Estimates, from a fitted model

# ML-estimated longitudinal wave velocity [km·s⁻¹]; ML-estimated volume per atom [Å³]; ML-estimated hardness [gigapascals]; ML-estimated modulus of compression [GPa]
Fe3Sb2: 4.0, 16.60, 3.54, 70